However they are worded, all statements below give machine-learned estimates of the named method's results, not calculations or measurements. Some random noise has been added.

Our surrogate HSE06 estimate of the binding energy (drop in energy from two distant neutral defects to one neutral pair) for a complex of an extra O atom between lattice sites and the Ag_Hf substitutional defect at nearest-neighbour separation in HfSiO4 (I41/amd) is 1.18 eV.
We consider an empty O lattice site paired with the Be_In substitutional defect at nearest-neighbour distance in bixbyite In2O3, for which the surrogate HSE06 pair binding energy (neutral charge states, negative if unbound) is 3.1 eV.
Result for the 1NN complex of an interstitial Zr atom with the Hf_Zn substitutional defect in ZnSe (F-43m), surrogate HSE06 level, defect-pair binding energy (all species neutral, positive for attraction): 1.05 eV.
As for the 1NN complex of F at an interstitial site with Au at a site normally held by Si in SiO2, the binding energy (cost of moving the two defects far apart, all species neutral) with surrogate HSE06 comes out at 1.85 eV.
[surrogate HSE06] The association energy (energy released on pairing, with all species neutral) for a single Pd interstitial next to the Mn interstitial in bulk 2H-MoS2 is 1.4 eV.
Modelling a defect pair in wurtzite BeO with Sb substituting for O next to the Zn-on-Be substitution with surrogate HSE06, one finds that the neutral-pair binding energy (positive when the pair is more stable than its separate neutral parts) is -0.5 eV.
The surrogate HSE06 value of the neutral-pair binding energy for F at a site normally held by O immediately neighbouring an extra Cu atom between lattice sites in rock-salt MgO is about 0.55 eV.
The surrogate HSE06 result for the neutral-state binding energy of B at a site normally held by Ge and an extra Ta atom between lattice sites on neighbouring sites in rutile GeO2 is 6.3 eV.
The surrogate HSE06 prediction for the defect-pair binding energy (all species neutral, positive for attraction) of the Cu-on-Zn substitution as a nearest neighbour of substitutional Bi on the Se site in ZnSe is 0.7 eV.
System: a defect pair in ZnO with Cl at a site normally held by O next to interstitial vanadium (remark: all defects neutral); functional: surrogate HSE06; defect-pair binding energy: -1.4 eV.
In surrogate HSE06, the binding energy (energy released when two neutral defects form a neutral pair) associated with Cd on the Si sublattice and a single Fe interstitial in adjacent positions in the Si2N2O (Cmc21) lattice is 5.9 eV.
For the nearest-neighbour configuration of one Li atom in place of a host Zn atom and Ta at an interstitial site in ZnTe, the association energy (energy released on pairing, with all species neutral) expected from surrogate HSE06 is 2.84 eV.
If surrogate HSE06 is used for the first-neighbour pair formed by a single Co atom replacing C and Cr occupying one C site in diamond, the resulting binding energy (neutral pair relative to its separate neutral parts, positive if bound) is 1.1 eV.
Density functional theory with surrogate HSE06 puts the binding energy (energy released when two neutral defects form a neutral pair) for an interstitial Cu atom and a single Al interstitial on neighbouring sites in LaAlO3 (R-3c) at -0.54 eV.
In the case of bulk hexagonal BN containing a single O atom replacing N and Mo occupying one B site as nearest neighbours, the pair binding strength (energy by which the neutral pair lies below its separate neutral constituents) from surrogate HSE06 is 1.7 eV.
Modelling interstitial Cr taken up by a vacant O site in cuprite Cu2O with surrogate HSE06, one finds that the binding energy (energy released when two neutral defects form a neutral pair) is 1.6 eV.
